According to ML-r²SCAN, Mg₁₉GeN₁₀Se₂ (space group P6₃/mmc) has a bulk modulus of 96 GPa. According to ML-r²SCAN, Mg₂BeP₆ (space group F222) has a bulk modulus of 62 GPa.